Learned estimates of DFT results.

ML-r²SCAN gives a-Al0.52P0.48 (remark: a learned potential made the glass) a density of 3.37 g/cm^3.
ML-r2SCAN+rVV10 predicts that a-Sn0.52Zn0.43Zr0.05O1.57 (remark: a learned potential made the glass) has a density of 6.24 g/cm^3.
ML-HSE predicts that Au13Pd9InLi9 (space group #8) has an estimated E_gap of 0.00 eV.
ML-r2SCAN+rVV10 predicts that OsFr2Br2Cl4 (space group #139) has an average electron effective mass of 12.5 mₑ.